Estimates, from a fitted model

For each compound: ML-estimated c-axis length [Å]; ML-estimated highest phonon frequency [cm⁻¹]
hexagonal Tm₁₀GdAl₃ (space group P6₃/mmc) = 7.91 210
tetragonal BaSn₃Cu₄ (space group P4/nmm) = 8.99 200
hexagonal PtC₂ (space group P6/mmm) = 4.077 1200
Zn0.6Mg0.4S (space group P63mc) = 10.73 380
tetragonal HgInGaSe₄ (space group I4̄2m) = 11.28 250
hexagonal Ti₄.₉₀₈Hf₀.₂Ge₂.₁₆₅Al₀.₇₂₇ (space group P6₃/mcm) = 5.11 410
tetragonal SmH₃CSO₇ (space group P4₁) = 10.23 2800
hexagonal ZrSn₃ (space group P6₃/mmc) = 8.36 180
tetragonal La₀.₉Pr₀.₁Cu₁.₂₅As₂ (space group I4/mmm) = 10.97 220
trigonal Cs₄SnSb₆ (space group P3̄) = 9.88 200
hexagonal HfAl₁.₆₃Cu₀.₃₇ (space group P6₃/mmc) = 9.97 420
tetragonal Ti₀.₅₆Sn₀.₄₄PbO₃ (space group P4mm) = 5.43 700
CeAg4As3 (space group P4/nmm) = 8.31 200
CuAs3 (space group R-3m) = 13.95 270
trigonal Ca₃S₂Te (space group P3̄m1) = 10.54 280
Er2B3Ir7 (space group P6/mmm) = 6.58 570
tetragonal Fe₁.₈Ni₀.₉₆Ge₀.₀₅P₀.₉₅Rh₀.₂₄ (space group I4̄) = 4.475 410
tetragonal Ag₂P (space group I4/mmm) = 6.99 280
NdMgPd (space group P-62m) = 3.909 230
tetragonal SrFe₂Sn₀.₀₁₅As₁.₈P₀.₂ (space group I4/mmm) = 13.31 310
hexagonal VCrGa (space group P6₃/mmc) = 6.45 300
hexagonal CaPtSe (space group P6̄2m) = 5.99 210
tetragonal Hf₃.₁POs₁.₉ (space group P4/mcc) = 5.39 360
hexagonal PdTe₀.₉Bi₀.₁ (space group P6₃/mmc) = 9.11 180
rhombohedral RbFe₃H₆Mo₂O₁₄ (space group R3̄m) = 14.06 2200
tetragonal La₁.₁₉Sr₀.₈₁NiO₄ (space group I4/mmm) = 14.00 640
tetragonal AgSbTe (space group P4/nmm) = 10.77 170
tetragonal Li₃TlO₂ (space group P4₂/mnm) = 6.57 590